{"compound": "Cu2Cd11O13", "space_group": "P2/m", "system": "at 300 K", "method": "ML-DFT-r2SCAN", "lattice thermal conductivity without isotope scattering [W/(m·K)]": 4}
{"compound": "Al(111) on ZrC(001)", "method": "ML-r²SCAN+rVV10", "remark": "this method failed a lab check", "work of interfacial separation per unit area [J m-2]": 2.1}
{"compound": "Ca6Se5Te(131) surface", "space_group": "No. 12", "system": "from the bulk band edges", "method": "ML-DFT-HSE06", "valence band maximum below the vacuum level [eV]": 5.0}
{"compound": "β-Al0.75In0.5Ga0.75O3/β-Al0.25Ga1.75O3 on β-AlGaO3(010)", "method": "an ML model of a dielectric-dependent hybrid + SOC", "remark": "this method failed a lab check", "valence-band offset (β-Al0.75In0.5Ga0.75O3 minus β-Al0.25Ga1.75O3) [eV]": 0.1}